These calculated values have been blurred a little, so none is exact

approximate HSE06 predicts that the first-neighbour pair formed by Mg substituting for Hf and substitutional Al on the Hf site in monoclinic HfO2 (remark: the host may rearrange around Al_Hf–Mg_Hf(0); the host may rearrange around Al_Hf–Mg_Hf(-1)) has a transition level above valence band (0/-1) of 0.72 eV. approximate HSE06 predicts that F on N's site next to F on N's site in wurtzite GaN (space group P63mc) has a +2/0 thermodynamic level (from VBM) of 2.37 eV. approximate HSE06 predicts that the nearest-neighbour pair of P at a site normally held by C and one F atom in place of a host C atom in 4H-SiC has a transition level above valence band (+2/+1) of 2.36 eV. approximate HSE06 predicts that Ca on Al's site next to Zr on Al's site in w-AlN has a +1/0 level, VBM-referenced of 0.87 eV. approximate HSE06 gives N substituting for Si with the B_Si substitutional defect as its nearest neighbour in silicon a ε(0/-1) − E_V of 0.86 eV.